crystal  functional  remark  work of adhesion [J m-2]
BL NbThTe4  ML-r2SCAN+rVV10  this method failed a lab check  0.33
bilayer Bi2Te3  ML-r2SCAN+rVV10  this method failed a lab check  0.30
bilayer bismuth  ML-r2SCAN+rVV10  this method failed a lab check  0.37
BL Th2PtSe6  ML-r2SCAN+rVV10  this method failed a lab check  0.33
bilayer TaTiTe4  ML-r2SCAN+rVV10  this method failed a lab check  0.36
bilayer Ta2Pd3Te5  ML-r2SCAN+rVV10  this method failed a lab check  0.35
BL Sn2Pu2Te5  ML-r2SCAN+rVV10  this method failed a lab check  0.33
BL Nb2Se3  ML-r2SCAN+rVV10  this method failed a lab check  0.37
bilayer CrSe2  ML-r2SCAN+rVV10  this method failed a lab check  0.44
BL AlOBr  ML-r2SCAN+rVV10  this method failed a lab check  0.22
bilayer CdCl2 (space group 164)  ML-r2SCAN+rVV10  this method failed a lab check  0.18
bilayer NbCrTe3  ML-r2SCAN+rVV10  this method failed a lab check  0.34
BL GeSb2Se4  ML-r2SCAN+rVV10  this method failed a lab check  0.32
BL MoCoClO6  ML-r2SCAN+rVV10  this method failed a lab check  0.42
BL MoAg2Se4  ML-r2SCAN+rVV10  this method failed a lab check  0.29
BL ScPS4  ML-r2SCAN+rVV10  this method failed a lab check  0.23